Estimates, from a fitted model

Columns: ML-estimated band gap [electron-volts]; ML-estimated total thermal conductivity [W/(cm K)]; ML-estimated melting temperature T_m [kelvins]; ML-estimated Debye temperature [kelvin]
Ge0.3BIn0.7 0.99 0.33 1100 360
B2Ru2O7 1.49 0.15 1500 630
Cu2.06Zn0.98Mg0.04Ge0.57Si0.41Se4 (I-4, #82) 1.57 0.020 1200 270
Pd6Si6O24H12 2.70 0.056 950 410
RuIrYClO4 1.16 0.047 1600 300
SrCdSi0.9Ge0.1S4 3.56 0.010 1300 270
Ga0.9Fe0.1CrF6 3.78 0.043 1200 450
In0.7Ga0.6Sb0.3P0.4 0.46 0.019 710 210